Estimated by a model fitted to DFT

compound, method, remark, ideal work of separation (W_sep) [J m⁻²]
Nb5Ge3 (211) [I4/mcm]/BaSe3 (100) [P-421m] interface, estimated r2SCAN+rVV10, this method failed a lab check: work of separation, 2.41